Output of a DFT surrogate for materials that may not exist (not simulated directly)

Task: estimate the ML-r2SCAN result for amorphous strontium silicon oxynitride (Si/(Sr+Si) = 0.28, N/(N+O) = 0.08) (remark: a learned potential made the glass).
Answer: static dielectric constant 12.4

Task: estimate the ML-r2SCAN result for F8 Fr1 Tc1 (Aem2).
Answer: energy of formation -2.25 eV/atom

Q: What does ML-r2SCAN give for B2 Ca1 Os1 (Pnma)?
A: The plasma frequency is 2.07 eV.

Q: What does ML-r2SCAN give for Ge3 La2 O2 Sc4 (I4/mmm) (remark: without LO-TO splitting)?
A: The top optical phonon is 427 cm-1.